Provenance: each value below was estimated by a machine-learned model emulating the named method, and none was calculated or measured. Some random noise has been added.

Our ML-predicted r2SCAN estimate of the impurity-modified work of separation for a layer of Al(001) on a substrate of TaSi₂(0001) with 7.1e14 atoms/cm² of S sandwiched between them (remark: not checked against measurements) is 0.8 J m-2.
The ML-predicted r2SCAN data give the dopant segregation energy for a single Ge atom replacing Si in the interfacial region of Pd₂Ge (Fe2P type)/Si(111) (remark: an idealized interface) as -0.41 eV.
For a single Al atom replacing Si in the interfacial region of C₄₉-TiSi₂/SiGe(100) (remark: an idealized interface), we find the ML-predicted r2SCAN segregation energy (dopant energy at the best interface site minus that inside the semiconductor) to be -0.85 eV.
For the neutral-interstitial binding energy for the S4V cluster in silicon-I with an interstitial Zr atom attached, the ML-predicted HSE06 value is 1.7 eV.
Entry for the Br-Au pair (Br_O–Auᵢ) in rutile titania: ML-predicted HSE06 binding energy Eb (neutral defects, positive if bound) = 1.57 eV.
ML-predicted HSE06 predicts the binding energy (neutral defects, positive = bound) for Ru_{Si}–Nb_{i} in diamond cubic Si (Fd-3m) to be about 1.98 eV.
For the E$_{bind}$ for neutral pair from neutral constituents (positive = bound) for F substituting for O paired with Sr substituting for Ce (F$_{O}$–Sr$_{Ce}$) in ceria (CeO$_2$), the ML-predicted HSE06 value is about 3.5 eV.
This section concerns one F atom in an interstitial position trapped by the In2V cluster in diamond-cubic Ge (No. 227), whose attachment energy (one extra neutral interstitial joining a neutral cluster, positive if bound) in ML-predicted HSE06 is about 2.35 eV.
For Tl(0001) bonded to baddeleyite-structured ZrO₂(1̄11) with Zr at 3.0 atoms per nm² in between (remark: this method failed a lab check: a work of adhesion's change between two substrates), ML-predicted r2SCAN+rVV10 gives the impurity-modified work of separation as 0.78 J m-2.
Entry for the In-on-Si substitution at the interface that Si(110) forms with Mo (bcc) (remark: an idealized interface): ML-predicted r2SCAN dopant segregation energy (best interface site relative to the semiconductor interior, negative if the interface is preferred) = -0.8 eV.
For the F-Zn pair (Fᵢ–Zn_{Si}) in diamond cubic silicon, the ML-predicted HSE06 binding energy Eb (> 0 is attractive) for neutral defects is 1.7 eV.
For the Coᵢ–F_Si complex in zincblende Si₀.₅Ge₀.₅ (ordered mixed crystal), ML-predicted HSE06 gives the binding energy Eb (positive means attraction) for neutral defects as about 2.01 eV.
Note that the ML-predicted r2SCAN relaxed separation work for the Sb(0001)/Ta₂Si(101) interface with 1/2 ML of O (remark: not checked against measurements) is about 0.74 J m-2.
ML-predicted r2SCAN predicts the work of separation for an interface holding F at 0.20 monolayer coverage between Al₃Sc(111) and AlF₃(011̄2) (remark: not checked against measurements) to be 1.0 J m-2.
